Estimated by a model fitted to DFT

compound  system  functional  binding energy of the 0 complex [eV]
3C-SiC  Mg on C's site next to interstitial Fe  ML-predicted HSE06  2.27